cubic Ag(100) grown on orthorhombic Na<sub>3</sub>AgO<sub>2</sub>(112) by ML-r²SCAN+rVV10 (remark: this method failed a lab check) => work of separation W<sub>sep</sub> 0.96 J m-2
rhombohedral BaGeF<sub>6</sub>(11-20) grown on cubic CoSi<sub>2</sub>(111) by ML-r²SCAN+rVV10 (remark: this method failed a lab check) => work of separation W<sub>sep</sub> 0.34 J m-2
P42/mnm SnO2(110) on Pn-3m SiC2N4(110), fit 4 by ML-r²SCAN+rVV10 (remark: this method failed a lab check) => work of separation W<sub>sep</sub> 0.92 J m-2
cubic Ni<sub>3</sub>Si(100) grown on rhombohedral PdCoO<sub>2</sub>(01-12) by ML-r²SCAN+rVV10 (remark: this method failed a lab check) => work of separation W<sub>sep</sub> 3.11 J m-2
trigonal SrSb<sub>2</sub>O<sub>6</sub>(11-20) grown on monoclinic AlNbO<sub>4</sub>(001) by ML-r²SCAN+rVV10 (remark: this method failed a lab check) => work of separation W<sub>sep</sub> 1.32 J m-2
rhombohedral GaF<sub>3</sub>(10-14) grown on tetragonal Ba<sub>2</sub>ZrO<sub>4</sub>(001) by ML-r²SCAN+rVV10 (remark: this method failed a lab check) => work of separation W<sub>sep</sub> 0.97 J m-2
cubic Ge(100) grown on rhombohedral TlSbTe<sub>2</sub>(10-14) by ML-r²SCAN+rVV10 (remark: this method failed a lab check) => work of separation W<sub>sep</sub> 0.93 J m-2
V6Si5 (110)/LaCrO3 (100) stack by ML-r²SCAN+rVV10 (remark: this method failed a lab check) => work of separation W<sub>sep</sub> 2.13 J m-2
hexagonal MoSe<sub>2</sub>(0001) grown on tetragonal MgF<sub>2</sub>(100) by ML-r²SCAN+rVV10 (remark: this method failed a lab check) => work of separation W<sub>sep</sub> 0.23 J m-2
Pna21 ZnCl2(100) on P42/mnm TiO2(110) by ML-r²SCAN+rVV10 (remark: this method failed a lab check) => work of separation W<sub>sep</sub> 0.65 J m-2
cubic YH<sub>2</sub>(111) grown on orthorhombic BaH<sub>2</sub>(100) by ML-r²SCAN+rVV10 (remark: this method failed a lab check) => work of separation W<sub>sep</sub> 0.88 J m-2
Fd-3m MgAl2O4(110) on P-6m2 InSe(0001) by ML-r²SCAN+rVV10 (remark: this method failed a lab check) => work of separation W<sub>sep</sub> 0.31 J m-2
hexagonal CdBr<sub>2</sub>(0001) grown on cubic TaN(100) by ML-r²SCAN+rVV10 (remark: this method failed a lab check) => work of separation W<sub>sep</sub> 0.52 J m-2
hexagonal ThNi<sub>2</sub>(10-10) grown on hexagonal MoTe<sub>2</sub>(0001) by ML-r²SCAN+rVV10 (remark: this method failed a lab check) => work of separation W<sub>sep</sub> 1.53 J m-2
cubic Nb(110) grown on cubic Li<sub>2</sub>O(111) by ML-r²SCAN+rVV10 (remark: this method failed a lab check) => work of separation W<sub>sep</sub> 0.62 J m-2
P63/mmc Cr2AlC(0001) on I-42d CuBSe2(101) by ML-r²SCAN+rVV10 (remark: this method failed a lab check) => work of separation W<sub>sep</sub> 2.72 J m-2
cubic Al(110) grown on cubic SrPd<sub>2</sub>(111) by ML-r²SCAN+rVV10 (remark: this method failed a lab check) => work of separation W<sub>sep</sub> 2.50 J m-2
rhombohedral RbYS<sub>2</sub>(11-20) grown on hexagonal MoTe<sub>2</sub>(0001), lattice match 2 by ML-r²SCAN+rVV10 (remark: this method failed a lab check) => work of separation W<sub>sep</sub> 0.30 J m-2
cubic NaCl(100) grown on monoclinic TaON(100) by ML-r²SCAN+rVV10 (remark: this method failed a lab check) => work of separation W<sub>sep</sub> 0.52 J m-2
cubic Fe<sub>3</sub>Si(110) grown on tetragonal HgCdTe<sub>2</sub>(001) [zincblende (100)] by ML-r²SCAN+rVV10 (remark: this method failed a lab check) => work of separation W<sub>sep</sub> 1.40 J m-2
P6/mmm VB2(10-11) on Fm-3m NdSe(100) by ML-r²SCAN+rVV10 (remark: this method failed a lab check) => work of separation W<sub>sep</sub> 1.75 J m-2
rhombohedral Bi<sub>3</sub>Se<sub>4</sub>(0001) grown on cubic Au(110), lattice match 2 by ML-r²SCAN+rVV10 (remark: this method failed a lab check) => work of separation W<sub>sep</sub> 1.08 J m-2
tetragonal InPS<sub>4</sub>(100) grown on cubic TiN(100), lattice match 2 by ML-r²SCAN+rVV10 (remark: this method failed a lab check) => work of separation W<sub>sep</sub> 0.71 J m-2
cubic TbMg(110) grown on monoclinic In<sub>2</sub>Ge<sub>2</sub>O<sub>7</sub>(110) by ML-r²SCAN+rVV10 (remark: this method failed a lab check) => work of separation W<sub>sep</sub> 3.45 J m-2
tetragonal AgTcO<sub>4</sub>(112) grown on rhombohedral RbSmO<sub>2</sub>(10-14) by ML-r²SCAN+rVV10 (remark: this method failed a lab check) => work of separation W<sub>sep</sub> 0.79 J m-2
trigonal ZrTe<sub>2</sub>(0001) grown on cubic PaN(110) by ML-r²SCAN+rVV10 (remark: this method failed a lab check) => work of separation W<sub>sep</sub> 1.46 J m-2
hexagonal MoTe<sub>2</sub>(0001) grown on cubic PbS(100) by ML-r²SCAN+rVV10 (remark: this method failed a lab check) => work of separation W<sub>sep</sub> 0.38 J m-2
P63mc MoN(10-10) on Pmn21 Ag3PS4(010) by ML-r²SCAN+rVV10 (remark: this method failed a lab check) => work of separation W<sub>sep</sub> 1.46 J m-2
cubic NaI(100) grown on trigonal Ho<sub>2</sub>O<sub>2</sub>Se(0001) by ML-r²SCAN+rVV10 (remark: this method failed a lab check) => work of separation W<sub>sep</sub> 0.34 J m-2
cubic Au(111) grown on cubic GaAs(100) by ML-r²SCAN+rVV10 (remark: this method failed a lab check) => work of separation W<sub>sep</sub> 1.62 J m-2
tetragonal FeF<sub>2</sub>(101) grown on tetragonal ThCl<sub>4</sub>(101) by ML-r²SCAN+rVV10 (remark: this method failed a lab check) => work of separation W<sub>sep</sub> 0.73 J m-2
monoclinic As<sub>2</sub>Se<sub>3</sub>(010) grown on tetragonal CuInS<sub>2</sub>(110) by ML-r²SCAN+rVV10 (remark: this method failed a lab check) => work of separation W<sub>sep</sub> 0.36 J m-2